Surrogate-model predictions

{"compound": "Fd-3m YNi2(110) on Ima2 Ca2Al2O5(010)", "method": "estimated r2SCAN+rVV10", "remark": "this method failed a lab check: work of separation", "work of separation [J/m²]": 2.1}
{"compound": "MgMoN2(0001) [P6_3/mmc] deposited on MnPS3(001) [C2/m]", "method": "estimated r2SCAN+rVV10", "work of separation [J/m²]": 1}
{"compound": "W(111) [Im-3m] deposited on Ni2Ge(001) [Pnma]", "method": "estimated r2SCAN+rVV10", "work of separation [J/m²]": 5.4}
{"compound": "Ag2ZnSiS4(010) [Pc] deposited on ZnSb(010) [Pbca]", "method": "estimated r2SCAN+rVV10", "work of separation [J/m²]": 0.5}
{"compound": "TaP(101) [I4_1md] deposited on CuScS2(11-20) [P3m1]", "method": "estimated r2SCAN+rVV10", "remark": "this method failed a lab check: work of separation", "work of separation [J/m²]": 1.4}
{"compound": "P63mc InN(10-10) on Pnma CaH2(001)", "method": "estimated r2SCAN+rVV10", "work of separation [J/m²]": 1.8}
{"compound": "Au(110) [Fm-3m] deposited on HfGe2(001) [Cmcm]", "method": "estimated r2SCAN+rVV10", "work of separation [J/m²]": 2.2}
{"compound": "Nb2Se(100) [C2/m] deposited on Rh(100) [Fm-3m]", "method": "estimated r2SCAN+rVV10", "work of separation [J/m²]": 3.7}